Estimated by a model fitted to DFT

zinc-blende SiGe (F-43m), extra, interstitial manganese atom next to a silicon interstitial, an ordered alloy; estimated HSE06; binding energy (positive if they attract) (Fermi level at the valence band's top): 0.05 eV
La2O3, 0 state of Cd atom at an interstitial site, hexagonal; ML-predicted r2SCAN; rate-limiting migration barrier: 0.78 eV
wurtzite GaN, single La atom replacing Ga and an interstitial Cl atom side by side; estimated HSE06; binding energy of the complex formed via La_Ga(0) + Cl_i(-1) → La_Ga–Cl_i(-1): 0.56 eV
3C-SiC, Ti at a site normally held by Si adjacent to the As_C substitutional defect; ML-predicted HSE06; Fermi-level-dependent binding energy at the conduction band's bottom: 0.37 eV